Machine-learning estimates, not calculations

Task: estimate the ML-estimated r2SCAN+rVV10 result for fluorite-type PrH2 (111) deposited on tetragonal YSi2 (001).
Answer: work of interfacial separation 1.61 J/m²

Task: estimate the ML-estimated r2SCAN+rVV10 result for C15 YPt2 (110) deposited on rhombohedral Ca2PI (10-14) (remark: this method failed a lab check: work of separation).
Answer: work of interfacial separation 1.56 J/m²

Task: estimate the ML-estimated r2SCAN+rVV10 result for Ni(001) on Ti-ended Ti3SiC2(0001) (312 MAX structure) (remark: this method has passed no lab check, and failed one on pairs that react).
Answer: work of separation (WoS) 5.32 J/m²

Q: What does ML-estimated r2SCAN+rVV10 give for cubic Pd13Te3 (100) deposited on SiC (110) [F-43m] (remark: this method failed a lab check: work of separation)?
A: The work of interfacial separation is 3.03 J/m².

Q: What does ML-estimated r2SCAN+rVV10 give for zinc-blende BeTe (100) deposited on tetragonal ZnSnP2 (100)?
A: The work of interfacial separation is 1.28 J/m².

Task: estimate the ML-estimated r2SCAN+rVV10 result for fcc Cu (100) deposited on cubic FeNi3 (110).
Answer: work of interfacial separation 4.04 J/m²

Task: estimate the ML-estimated r2SCAN+rVV10 result for P4/nmm BiOI(001) on Pm-3m CsBr(100).
Answer: work of interfacial separation 0.15 J/m²

Q: What does ML-estimated r2SCAN+rVV10 give for C2/m HgCdO2(100) on Cmcm CaSO4(001)?
A: The work of interfacial separation is 0.47 J/m².

Q: What does ML-estimated r2SCAN+rVV10 give for rhombohedral PdCoO2 (0001) deposited on bcc Mo (110)?
A: The work of interfacial separation is 5.82 J/m².

Q: What does ML-estimated r2SCAN+rVV10 give for hexagonal Pm (0001) deposited on cubic Ti2C (111)?
A: The work of interfacial separation is 3.39 J/m².

Q: What does ML-estimated r2SCAN+rVV10 give for tetragonal Hf5Te4 (110) deposited on c-BN (110) (remark: this method failed a lab check: work of separation)?
A: The work of interfacial separation is 1.03 J/m².

Task: estimate the ML-estimated r2SCAN+rVV10 result for rhombohedral RbLuSe2 (10-14) deposited on cubic CsAu (110).
Answer: work of interfacial separation 0.42 J/m²

Q: What does ML-estimated r2SCAN+rVV10 give for tetragonal TiAl3 (001) deposited on CsCl-type NdCd (100)?
A: The work of interfacial separation is 3.11 J/m².

Q: What does ML-estimated r2SCAN+rVV10 give for cubic Ir (110) deposited on tetragonal Nb4N5 (001)?
A: The work of interfacial separation is 3.47 J/m².

Task: estimate the ML-estimated r2SCAN+rVV10 result for hexagonal Zr (0001) deposited on cubic CoAl2O4 (111) (remark: this method failed a lab check: work of separation).
Answer: work of interfacial separation 2.58 J/m²

Task: estimate the ML-estimated r2SCAN+rVV10 result for Im-3m Fe(100) on P63/mmc CuS(0001).
Answer: work of interfacial separation 3.21 J/m²